According to an ML model of a learned potential, a-SiO2-La2O3 (molar ratio 87:13) has a ρ of 3.17 g cm⁻³.
At the ML-DFT-r2SCAN level, BiTb3O3 [C2/m] shows an electron effective mass of 2.16 m0.